{"formula": "Tl₄Nb₄O₁₃", "sg": "F4̄3m", "case": "(331) surface", "xc": "ML-r2SCAN", "surface energy per unit area [J/m²]": 0.69}
{"formula": "AgBi₂TeS₃", "sg": "R3̄m", "case": "(011̄2) surface", "xc": "ML-r2SCAN+rVV10", "work function Φ [eV]": 5.03}